Neural-network predictions (not simulated directly)

When a (011)-oriented surface of RbYI3 in P21/c, no. 14 is calculated with ML-r2SCAN+rVV10, the ionization energy is 3.40 eV.
When a (001)-oriented surface of Na2Mo2O7 in P-1, no. 2 is calculated with ML-PBEsol, the ionization energy is 7.13 eV.
When a (100)-oriented surface of LaScO3 in Pnma, no. 62 is calculated with ML-r2SCAN+rVV10, the ionization energy is 5.99 eV.
When a (010)-oriented surface of AcSb7Te12 in C2/m, no. 12 is calculated with ML-r2SCAN+rVV10, the ionization energy is 4.94 eV.
When a (111)-oriented surface of Ac4Y2RhO12 in Pbcn, no. 60 is calculated with ML-r²SCAN, the ionization energy is 5.22 eV.
We ran ML-r²SCAN on a (110)-oriented surface of CaSc2HfO6 in Cmc21, no. 36 and found that its ionization energy is 6.13 eV.
When the (103) surface of GeO2 in Fddd is calculated with ML-r²SCAN, the ionization energy is 8.02 eV.
When a (211)-oriented surface of FeSi64 in P-43m, no. 215 is calculated with ML-r²SCAN, the ionization energy is 4.94 eV.
We ran ML-r²SCAN on a (130)-oriented surface of NaAgHfSe3 in Cmcm, no. 63 and found that its ionization energy is 5.09 eV.
We ran ML-r²SCAN on a (100)-oriented surface of PbGd2S4 in I-42d, no. 122 and found that its ionization energy is 5.15 eV.
We ran ML-r2SCAN+rVV10 on the (101) surface of SiCuSe in Pnna and found that its ionization energy is 5.01 eV.
We ran ML-r²SCAN on a (010)-oriented surface of AlSbO3 in Pnma, no. 62 and found that its ionization energy is 5.19 eV.
We ran ML-r²SCAN on a (2-1-12)-oriented surface of Ca9As2Se6 in P-31m, no. 162 and found that its ionization energy is 3.88 eV.
We ran ML-r2SCAN+rVV10 on a (100)-oriented surface of LiBiGeS4 in C2/m, no. 12 and found that its ionization energy is 6.30 eV.
We ran ML-r2SCAN+rVV10 on a (11-20)-oriented surface of Cd6Te5S in P3m1, no. 156 and found that its ionization energy is 5.64 eV.
When a (001)-oriented surface of ScAl3O6 in Pna21, no. 33 is calculated with ML-r²SCAN, the ionization energy is 7.20 eV.